| crystal | method | remark | contact angle [deg] |
|---|---|---|---|
| NiAl(110)/wolframite-structured ZnWO4(010) | ML-r2SCAN+rVV10 | this method failed a lab check | 125 |
| Cu3Au(111) on Al2O3(100) (β-gallia structure) | ML-r2SCAN+rVV10 | this method failed a lab check | 131 |
| RuAl(110)/Pd-terminated delafossite-structured PdCoO2(0001) | ML-r2SCAN+rVV10 | this method failed a lab check | 39 |
| Al3Sc(111)/scheelite-structured BaWO4(001) | ML-r2SCAN+rVV10 | this method failed a lab check | 122 |
| Pt(001)/rock salt-structured ZrC(001) | ML-r2SCAN+rVV10 | this method failed a lab check | 63 |
| Ir(111)/CrB-structured VB(111) | ML-r2SCAN+rVV10 | this method failed a lab check | 34 |
| Zn(0001)/fluorite-structured SrF2(111) | ML-r2SCAN+rVV10 | this method failed a lab check | 111 |
| TiAl(101)/B-terminated aluminium diboride-structured AlB2(0001) | ML-r2SCAN+rVV10 | this method failed a lab check | 16 |
| Ir(111)/TaN-terminated ε-Fe2N-structured Ta2N(10−11) | ML-r2SCAN+rVV10 | this method failed a lab check | 76 |
| Os(0001) on ZnTiO3(10−14) (ilmenite structure) | ML-r2SCAN+rVV10 | this method failed a lab check | 123 |
| Sn(100)/C40-structured VSi2(0001) | ML-r2SCAN+rVV10 | this method failed a lab check | 1 |
| Co(0001) on YTaO4(−111) (M′-fergusonite structure) | ML-r2SCAN+rVV10 | this method failed a lab check | 124 |
| Li(110)/ThH2-structured Pt2Si(112) | ML-r2SCAN+rVV10 | this method failed a lab check | 0 |
| Al3Sc(111) on Sc2O3(110) (bixbyite structure) | ML-r2SCAN+rVV10 | this method failed a lab check | 105 |
| Ce(001)/C-terminated ζ-Fe2N-structured W2C(110) | ML-r2SCAN+rVV10 | this method failed a lab check | 1 |
| Pt(111)/fluorite-structured NiSi2(110) | ML-r2SCAN+rVV10 | this method failed a lab check | 13 |